Formula	Symmetry	Functional	Remark	Result
Ta2Co on AlGaN2(0001)	-	ML-r2SCAN with HSE06 band edges	this method failed a lab check	Schottky barrier Φn 1.05 eV
Lu4N10Ti5	Immm	ML-r²SCAN	-	predicted electronic band gap 0.00 eV
In2Ni4Y	I4/mmm	ML-r²SCAN	-	plasma frequency 3.96 eV
AgInS4Te	Imma	ML-r²SCAN	-	predicted electronic band gap 0.83 eV
CuPd2Sb (112)	P4/mmm	ML-r²SCAN	-	work function Φ 4.65 eV
film of amorphous Ca0.6Y0.4O1.2 on single-layer WSe2	-	ML-r2SCAN with hybrid band edges	a learned potential made the glass; this method failed a lab check	conduction band offset (CBO, barrier for electrons) 2.69 eV
CoAl(110) coating on ScPO4(100)	-	ML-r2SCAN+rVV10 with HSE06 band edges	-	Schottky barrier Φn 2.09 eV
Ca3RhZn8	R3m	ML-r²SCAN	-	ΔEf -0.29 eV atom⁻¹